Neither calculated nor measured, every value below is a machine-learned model's estimate of what the named method would find. Some random noise has been added.

The estimated HSE06 number for the pairwise binding energy of the 1NN complex of P on the Ti sublattice with the Ca-on-Ti substitution in anatase TiO2 (remark: all defects neutral) is about 3.4 eV.
When the first-neighbour pair formed by the Br-on-S substitution and a single F atom replacing S in monolayer WS2 is treated with estimated HSE06, the defect-pair binding energy (all species neutral, positive for attraction) is about 1.1 eV.
We report the estimated HSE06 neutral complex binding energy for a substitutional Cl atom adjacent to F substituting for C in C (Fd-3m) as 6.6 eV.
Applied to As at a site normally held by O as a nearest neighbour of an interstitial W atom in β-Ga2O3 (remark: all defects neutral), estimated HSE06 gives the defect-defect binding energy as 2.5 eV.
For the binding energy (energy released when two neutral defects form a neutral pair) for a complex of an extra Cr atom between lattice sites and Pd occupying one B site at nearest-neighbour separation in cubic BN, the estimated HSE06 value is 2.4 eV.
If estimated HSE06 is used for an adsorbed vanadium atom paired with substitutional Si on the Te site at nearest-neighbour distance in monolayer MoTe2, the resulting binding energy (cost of moving the two defects far apart, all species neutral) is about 1.20 eV.
The short answer is that the estimated HSE06 defect-defect binding energy for an extra Sc atom between lattice sites and one Ga atom in place of a host Ge atom side by side in quartz-type GeO2 (remark: all defects neutral) is 5.6 eV.
Estimated HSE06 | the 1NN complex of interstitial Au with a single P atom replacing Ge in rutile GeO2 | pair stabilization energy (energy saved by combining two neutral defects into a neutral complex) | 2.2 eV
Entry for P on the S sublattice directly beside a single Ru interstitial in WS2 (P63/mmc): estimated HSE06 binding energy (cost of moving the two defects far apart, all species neutral) = 2.2 eV.
Density functional theory with estimated HSE06 puts the neutral binding energy (referenced to the two isolated neutral defects, positive if pairing is favoured) for an extra Zn atom between lattice sites with an extra Cl atom between lattice sites as its nearest neighbour in In0.5Ga0.5As, with In and Ga in alternate (001) planes (the real alloy is mostly random) at 1.1 eV.
The estimated HSE06 result for the defect-defect binding energy of the first-neighbour pair formed by the Au_i defect and a single As atom replacing C in SiC (F-43m) (remark: all defects neutral) is 1.4 eV.
In the estimated HSE06 description of zinc-blende ZnSe containing the Ga-on-Zn substitution and one S atom in place of a host Se atom as nearest neighbours, the neutral-pair binding energy (positive when the pair is more stable than its separate neutral parts) is 0.9 eV.
Entry for zinc-blende InP with a single Sb atom replacing In sitting right next to the Ti_i defect: estimated HSE06 binding energy (energy released when two neutral defects form a neutral pair) = 0.79 eV.
Our estimated HSE06 estimate of the defect-pair binding energy for the 1NN complex of Sn on the Ca sublattice with P on the F sublattice in CaF2 (Fm-3m) (remark: all defects neutral) is about 5.5 eV.
This section concerns cubic BN with a single Cu interstitial sitting right next to the Ru interstitial, whose association energy (energy released on pairing, with all species neutral) in estimated HSE06 is 1.7 eV.
The estimated HSE06 neutral-pair binding energy for the 1NN complex of an interstitial Au atom with Hf occupying one Zn site in zinc-blende ZnS is about 1.7 eV.
